Estimates for ideal, clean interfaces

{"compound": "P63/mmc Zr(0001) on Pnma GdScO3(110)", "method": "estimated r2SCAN+rVV10", "remark": "this method failed a lab check: work of separation", "work of separation [J/m²]": 2.43}